# Approximate values from a learned model for real and hypothetical materials (not simulated directly)

[ML-r2SCAN+rVV10] Os(0001) on CaMoO4(112) (scheelite structure) (remark: this method failed a lab check): work of separation = 1.0 J/m²
[ML-r2SCAN+rVV10] Pt(111) coating on Co-ended CoSi(111) (remark: this method failed a lab check): work of separation = 4.0 J/m²